Machine-learning estimates for known or invented materials (not calculations)

Q: What does ML-r²SCAN give for Sc2CoCu [P21/m]?
A: The elastic shear modulus is 31.1 GPa.

Q: What does ML-r²SCAN give for trigonal TiTa2VC2 [#156]?
A: The elastic shear modulus is 129 GPa.